# Neural-network predictions for real and hypothetical materials (not calculations)

| formula | method | remark | result |
|---|---|---|---|
| KTaO3/Ba0.5Pb0.5Hf0.25Ti0.75O3 heterojunction (substrate: La0.5Y0.5ScO3(001)) | an ML model of a dielectric-dependent hybrid + spin-orbit coupling | this method failed a lab check | VBM of KTaO3 relative to Ba0.5Pb0.5Hf0.25Ti0.75O3 -0.7 eV |
| β-Al1.25In0.25Ga0.5O3/β-AlIn0.25Ga0.75O3 heterojunction (substrate: β-Al0.5Ga1.5O3(−201)) | an ML model of a dielectric-dependent hybrid + spin-orbit coupling | this method failed a lab check | VBM of β-Al1.25In0.25Ga0.5O3 relative to β-AlIn0.25Ga0.75O3 -0.1 eV |
| SrGeO3/KNbO3 heterojunction (substrate: SrTiO3(001)) | an ML model of a dielectric-dependent hybrid + spin-orbit coupling | this method failed a lab check | VBM of SrGeO3 relative to KNbO3 0.2 eV |
| CaTiO3/NaSbO3 heterojunction (substrate: LaGaO3(001)) | an ML model of a dielectric-dependent hybrid + spin-orbit coupling | this method failed a lab check | VBM of CaTiO3 relative to NaSbO3 0.9 eV |